compound & symmetry & case & functional & remark & electron affinity [eV] \\
\hline
(301) NH$_{4}$GaF$_{4}$ surface & I4/mcm, tetragonal & from the bulk band edges & ML-HSE06 hybrid DFT & - & 2.41 \\
bismuth gallium oxide (BiGaO$_{3}$) & Pna2$_{1}$, orthorhombic & (100) surface plane, from the bulk band edges & ML-r2SCAN meta-GGA & - & 2.93 \\
potassium thulium molybdenum oxide (KTmMo$_{2}$O$_{8}$) & C2/c, monoclinic & (001) surface plane, from the bulk band edges & ML-HSE06 hybrid DFT & 4f levels left out & 3.77 \\
silver cadmium gallium sulfide (AgCd$_{2}$GaS$_{4}$) & I$\bar{4}$2m, tetragonal & (110) surface plane, from the bulk band edges & ML-r2SCAN meta-GGA & - & 4.73 \\